Within ML-r2SCAN+rVV10, Si4B3TePd3Au [P-4m2] is found to have a plasma frequency of 3.4 eV.